Estimated by a model fitted to DFT

Formula  Symmetry  Case  Theory  Result
2H-MoS$_2$  -  complex formed by Fe substituting for Mo and Na substituting for Mo  ML-estimated HSE06  binding energy (positive if they attract) (between neutral defects) 0.37 eV
GaP  -  complex formed by Ca substituting for Ga and Sc substituting for Ga  ML-predicted HSE06  binding energy (positive if they attract) (between neutral defects) -0.02 eV
4H-SiC  -  complex formed by Be substituting for C and N substituting for Si  ML-estimated HSE06  binding energy (positive if they attract) (Be_C(-2) + N_Si(+1) → Be_C–N_Si(-1)) 3.26 eV
monoclinic ZrO2  P21/c  La on Zr's site next to P on O's site  surrogate HSE06  binding energy (positive if they attract) (La_Zr(-1) + P_O(+3) → La_Zr–P_O(+2)) 1.14 eV
diamond cubic Si  Fd-3m  Pt on Si's site next to interstitial Si  ML-estimated HSE06  binding energy (positive if they attract) (Pt_Si(0) + Si_i(0) → Pt_Si–Si_i(0)) 2.51 eV
beta-Si$_3$N$_4$  -  complex formed by Ti substituting for Si and the vanadium interstitial  ML-predicted HSE06  binding energy (positive if they attract) (Ti_Si(0) + vanadium_i(+1) → Ti_Si–vanadium_i(+1)) 0.92 eV
GaAs  -  complex formed by S substituting for As and Zr substituting for Ga  ML-estimated HSE06  binding energy (positive if they attract) (S_As(+1) + Zr_Ga(+1) + 2 e⁻ → S_As–Zr_Ga(0)) 0.33 eV
wurtzite GaN  P63mc  Si on N's site next to interstitial F  ML-HSE06  binding energy (positive if they attract) (Si_N(0) + F_i(-1) → Si_N–F_i(-1)) 0.77 eV